Estimated by a model fitted to DFT

Q: What does ML-HSE06 give for the Ca_Mo-Co_i pair in bulk 2H-MoS2 (remark: shallow levels aren't counted)?
A: The 0/-1 ionization level above the VBM is 0.24 eV.

Q: What does estimated HSE06 give for the first-neighbour pair formed by an extra O atom between lattice sites and a single Mg atom replacing Si in α-quartz SiO2 (space group P3221) (remark: shallow levels aren't counted)?
A: The E(+2/+1) − E_VBM is 0.98 eV.

Task: estimate the ML-predicted HSE06 result for the nearest-neighbour configuration of Cl substituting for O and F on the O sublattice in bixbyite Sc2O3 (remark: shallow levels aren't counted).
Answer: ε(0/-1) referenced to the valence band edge 5.43 eV

Task: estimate the ML-HSE06 result for Al occupying one Zr site paired with a single Fe atom replacing Zr at nearest-neighbour distance in monoclinic ZrO2 (space group P21/c) (remark: shallow levels aren't counted).
Answer: -1/-2 charge-state transition energy above the VBM 1.59 eV

Q: What does ML-HSE06 give for a complex of F substituting for O and Re occupying one Ga site at nearest-neighbour separation in beta-Ga2O3 (space group C2/m) (remark: shallow levels aren't counted)?
A: The +3/+2 level, VBM-referenced is 2.02 eV.

Task: estimate the estimated HSE06 result for Li on In's site next to Sr on In's site in zinc-blende InP (space group F-43m) (remark: shallow levels aren't counted).
Answer: transition level for -1/-2 relative to the VBM 0.7 eV

Q: What does surrogate HSE06 give for a fluorine atom occupying an oxygen site paired with an extra, interstitial chromium atom in MgO (space group Fm-3m) (remark: shallow levels aren't counted)?
A: The ε(+3/+2) above the valence band maximum is 2.61 eV.

Task: estimate the surrogate HSE06 result for substitutional Mg on the Si site as a nearest neighbour of substitutional O on the Si site in 4H-SiC (remark: shallow levels aren't counted).
Answer: transition level above valence band (+2/+1) 0.08 eV

Task: estimate the estimated HSE06 result for In on B's site next to O on N's site in h-BN (remark: shallow levels aren't counted).
Answer: +1/0 level relative to the VBM 3.28 eV

Task: estimate the ML-estimated HSE06 result for interstitial potassium next to an oxygen interstitial in bixbyite In2O3 (space group Ia-3) (remark: shallow levels aren't counted).
Answer: transition level above valence band (+2/+1) 0.56 eV

Task: estimate the ML-HSE06 result for the Al_Sr-Cr_i pair in antiferrodistortive SrTiO3 (remark: shallow levels aren't counted).
Answer: (+1/0) level measured from the valence band maximum 3.35 eV

Q: What does surrogate HSE06 give for the N_O-K_i complex in quartz-type GeO2 (remark: shallow levels aren't counted)?
A: The thermodynamic +1/0 level above the valence band is 2.41 eV.

Q: What does estimated HSE06 give for the C_Si-Ga_Si complex in β-Si3N4 (remark: shallow levels aren't counted)?
A: The +1/0 thermodynamic level (from VBM) is 0.12 eV.

Task: estimate the ML-predicted HSE result for a defect pair of a hafnium vacancy defect and vanadium in an interstitial position in monoclinic hafnium(IV) oxide (space group P2₁/c) (remark: shallow levels aren't counted).
Answer: (3−/4−) charge transition level above the VBM 5.45 eV

Q: What does estimated HSE06 give for Ta at an Al site beside a Mg_Al substitution in w-AlN (remark: shallow levels aren't counted)?
A: The (0/-1) level measured from the valence band maximum is 4.91 eV.

Q: What does estimated HSE06 give for a complex of the N vacancy and a vacancy on the N site in wurtzite GaN (remark: shallow levels aren't counted)?
A: The transition level above valence band (+1/0) is 2.48 eV.

Task: estimate the ML-predicted HSE06 result for a Sn_W substitution next to a Mn atom at an interstitial site in 2H-WSe2 (remark: shallow levels aren't counted).
Answer: +1/0 charge-state transition energy above the VBM 0.88 eV

Task: estimate the ML-predicted HSE06 result for substitutional B on the W sublattice paired with C replacing a S atom in bulk 2H-WS2 (remark: shallow levels aren't counted).
Answer: -2/-3 level relative to the VBM 1.2 eV

Task: estimate the ML-estimated HSE06 result for the Li_B-V_As complex in zinc-blende BAs (remark: shallow levels aren't counted).
Answer: +1/0 level, VBM-referenced 0.21 eV

Q: What does ML-HSE06 give for the Be_Al-Mn_i pair in sapphire (Al2O3) (remark: shallow levels aren't counted)?
A: The energy of the +3/+2 transition above the valence band top is 0.93 eV.

Task: estimate the ML-predicted HSE06 result for substitutional C on the O site immediately neighbouring Ca at a site normally held by La in A-type La2O3 (remark: shallow levels aren't counted).
Answer: thermodynamic charge transition level (+3/+1) from the valence band 3.1 eV

Q: What does ML-predicted HSE06 give for substitutional Hf on the Sn site directly beside Mn on the Sn sublattice in rutile SnO2 (space group P42/mnm) (remark: shallow levels aren't counted)?
A: The E(0/-1) − E_VBM is 2.4 eV.

Task: estimate the ML-estimated HSE06 result for one N atom in place of a host O atom in the first coordination shell of one N atom in place of a host O atom in α-SnO (space group P4/nmm) (remark: shallow levels aren't counted).
Answer: position of the 0/-1 level above the VBM 0.35 eV

Task: estimate the ML-predicted HSE06 result for the nearest-neighbour pair of one H atom in an interstitial position and Mo on the Ga sublattice in zinc-blende GaAs (space group F-43m) (remark: shallow levels aren't counted).
Answer: location of ε(0/-1) above the valence band edge 1.17 eV

Q: What does estimated HSE06 give for a vacancy of Zr next to interstitial Co in zircon, ZrSiO4 (remark: shallow levels aren't counted)?
A: The transition level above valence band (0/-1) is 1.84 eV.

Q: What does estimated HSE06 give for the first-neighbour pair formed by the Lu-on-C substitution and H at an interstitial site in C (space group Fd-3m) (remark: shallow levels aren't counted)?
A: The thermodynamic charge transition level (0/-1) from the valence band is 4.77 eV.

Q: What does ML-estimated HSE06 give for Ba on Ga's site next to Se on P's site in cubic GaP (remark: shallow levels aren't counted)?
A: The transition level above valence band (+1/0) is 0.19 eV.

Q: What does surrogate HSE06 give for the C-on-O substitution immediately neighbouring one Cl atom in place of a host O atom in HfSiO4 (space group I41/amd) (remark: shallow levels aren't counted)?
A: The +7/+5 charge-state transition energy above the VBM is 1.36 eV.

Q: What does surrogate HSE06 give for the N_Si-Si_i pair in silicon (remark: shallow levels aren't counted)?
A: The ε(+1/-1) above the valence band maximum is 0.66 eV.

Q: What does surrogate HSE06 give for As on the In sublattice next to La occupying one In site in crystalline InGaZnO4, with Ga and Zn ordered in rows (remark: shallow levels aren't counted)?
A: The transition level above valence band (+2/0) is 2.49 eV.

Task: estimate the estimated HSE06 result for Si at a site normally held by Zn paired with an interstitial Li atom at nearest-neighbour distance in zinc-blende ZnTe (remark: shallow levels aren't counted).
Answer: energy of the +1/-1 transition above the valence band top 1.79 eV

Q: What does surrogate HSE06 give for a complex of Sn replacing a Ge atom and a C interstitial in diamond-cubic Ge (remark: shallow levels aren't counted)?
A: The thermodynamic charge transition level (+1/0) from the valence band is 0.17 eV.